Estimated by a model fitted to DFT

{"formula": "sapphire (Al2O3)", "case": "nearest-neighbour configuration of Zr on the Al sublattice and the C interstitial", "xc": "ML-HSE06", "remark": "shallow levels aren't counted", "energy of the -1/-2 transition above the valence band top [eV]": 7.11}
{"formula": "monoclinic HfO2", "case": "Ba-on-Hf substitution in the first coordination shell of an extra K atom between lattice sites", "xc": "estimated HSE06", "remark": "shallow levels aren't counted", "transition level above valence band (+1/-1) [eV]": 1.39}
{"formula": "4H-SiC", "case": "complex of La occupying one Si site and the Hf_Si substitutional defect at nearest-neighbour separation", "xc": "estimated HSE06", "binding energy in the neutral charge state [eV]": 0.12}
{"formula": "ZrO2", "case": "Ca_Zr–V_Zr pair [-6], monoclinic", "xc": "surrogate HSE06", "hopping barrier for long-range diffusion [eV]": 2.31}